ML-r²SCAN with hybrid band edges predicts that amorphous Sr0.7Hf0.3O1.3 on Si (remark: a learned potential made the glass; this method failed a lab check) has an electron barrier of 1.2 eV.
ML-r²SCAN with hybrid band edges gives a-Ta0.9Be0.1O2.35/monolayer WS2 (remark: a learned potential made the glass; this method failed a lab check) an electron barrier of 0.7 eV.